Q: What does ML-r2SCAN+rVV10 give for Y2TeS2 [No. 71] (300 K)?
A: The κL (isotopically pure) is 5.0 W/mK.